# Properties predicted by machine learning for known or invented materials (not calculations)

With ML-r2SCAN+U shifted to the HSE06 gap, we obtain for hexagonal BaTe(CO3)2 (space group P63/m, #176) a V-number of 25.7.
With ML-r2SCAN shifted to the HSE06 gap, we obtain for tetragonal potassium palladium fluoride K2PdF5 (space group P4/mmm, #123) a V-number of 5.10.
Calculations on monoclinic Na15Sr6Pa5Hg4S30 (space group C2/m, #12) with ML-r2SCAN shifted to the HSE06 gap yield a V-number of 11.2.
With ML-r2SCAN+rVV10 shifted to the HSE06 gap, we obtain for orthorhombic O16H14NiN8 (space group Fdd2, #43) a V-number of 34.4.
With ML-r2SCAN+U shifted to the HSE06 gap, we obtain for triclinic barium vanadium molybdenum oxide BaV2MoO8 (space group P1, #1) a V-number of 10.7.
With ML-r2SCAN+rVV10 shifted to the HSE06 gap, we obtain for Fr3InO3 (space group P21/c) a V-number of 18.9.
With ML-r2SCAN+rVV10 shifted to the HSE06 gap, we obtain for monoclinic cesium copper cadmium chloride Cs2CuCdCl6 (space group C2, #5) a V-number of 15.8.
Calculations on monoclinic barium strontium vanadium oxide Ba4Sr8V6O27 (space group P21, #4) with ML-r2SCAN shifted to the HSE06 gap yield a V-number of 32.2.
With ML-r2SCAN shifted to the HSE06 gap, we obtain for trigonal Bi2O2(CN2) (space group P-3m1, #164) a V-number of 14.9.
Calculations on BaLa2Cu2O6 (space group I4/mmm) with ML-r2SCAN+U shifted to the HSE06 gap yield a V-number of 8.9.
Calculations on triclinic Na6Ni9(VO4)8 (space group P-1, #2) with ML-r2SCAN shifted to the HSE06 gap yield a V-number of 20.5.
With ML-r2SCAN+rVV10 shifted to the HSE06 gap, we obtain for triclinic C16H18CdN12O2Se2 (space group P-1, #2) a V-number of 24.6.
With ML-r2SCAN+rVV10 shifted to the HSE06 gap, we obtain for triclinic CsAlP2S7 (space group P-1, #2) a V-number of 19.1.
With ML-r2SCAN+U shifted to the HSE06 gap, we obtain for tetragonal MnP2W4O13 (space group P42/mnm, #136) a V-number of 11.3.
With ML-r2SCAN+rVV10 shifted to the HSE06 gap, we obtain for triclinic C15H11AsO3S (space group P-1, #2) a V-number of 18.3.
With ML-r2SCAN+rVV10 shifted to the HSE06 gap, we obtain for monoclinic B6H4ClIO (space group P21/c, #14) a V-number of 28.0.